{"formula": "amorphous Si13Ge12Se53S22", "xc": "ML-r2SCAN+D3", "remark": "a learned potential made the glass", "estimated gap without tail states [eV]": 2.04}
{"formula": "Zr", "sg": "I41/amd", "case": "dilute Sn solute", "xc": "ML-r2SCAN", "heat of solution from its element [eV]": -1.39}
{"formula": "body-centered cubic Na(110) on a rhombohedral Sb2Te3(0001) substrate", "xc": "ML-r2SCAN+rVV10", "remark": "this method failed a lab check", "work of separation [J/m²]": 0.75}
{"formula": "AgFeSe2O8(101)", "sg": "C2/m, monoclinic", "case": "from the bulk band edges", "xc": "ML-r2SCAN+U", "ionization energy [eV]": 7.46}
{"formula": "TiCaO3", "sg": "Pnma, orthorhombic", "case": "interstitial gallium (Ga_i)", "xc": "an ML model of the study of a defect (r2SCAN, against HSE06's band edges)", "remark": "further charges may be stable", "defect's formation energy in mid-gap, under the growth that favours it [eV]": -0.48}
{"formula": "IrO2/c-BN(001) Schottky junction", "xc": "ML-r2SCAN", "interface energy [J/m²]": -1.76}
{"formula": "Y0.8Ho0.2O1.5 in contact with GaN", "xc": "ML-r2SCAN with hybrid band edges", "remark": "a learned potential made the glass; this method failed a lab check; 4f levels left out", "electron barrier [eV]": 1.32}
{"formula": "PbSnO3/K0.5Na0.5TaO3 on La0.5Y0.5ScO3(001)", "xc": "an ML model of a dielectric-dependent hybrid + SOC", "remark": "this method failed a lab check", "hole barrier from the first layer into the second [eV]": 0.56}
{"formula": "InMg2Si3PN8", "sg": "Pmn21, orthorhombic", "case": "indium-on-nitrogen antisite defect (In_N)", "xc": "ML-HSE06", "remark": "further charges may be stable", "transition level above valence band (+1/0) [eV]": 2.78}
{"formula": "Al4Zn3Ag", "sg": "C2/m, monoclinic", "xc": "ML-r2SCAN", "estimated band gap [eV]": 0.00}
{"formula": "amorphous Al72Sr23Sc5 oxide", "xc": "ML-r2SCAN", "remark": "a learned potential made the glass", "static dielectric constant": 9.6}
{"formula": "LaYGa2O6", "sg": "I-4", "case": "(103) surface", "xc": "ML-r2SCAN", "surface energy [J/m2]": 1.34}
{"formula": "Bi2YbCdCs2", "sg": "P-4m2, tetragonal", "xc": "ML-r2SCAN+rVV10", "estimated band gap [eV]": 0.00}
{"formula": "BiYO3", "sg": "Pnma, orthorhombic", "case": "at 300 kelvin", "xc": "ML-r2SCAN+U", "isotopically pure lattice thermal conductivity [W/(m K)]": 4.7}
{"formula": "Mg2HfTiAs4", "sg": "P2/m", "xc": "ML-r2SCAN", "shear modulus [GPa]": 52}
{"formula": "P4/nmm TaMoN(001) on Pmc21 AlGaN2(110) [wurtzite (10-10)]", "xc": "ML-r2SCAN+rVV10 with HSE06 band edges", "remark": "this method failed a lab check", "electron barrier [eV]": 1.68}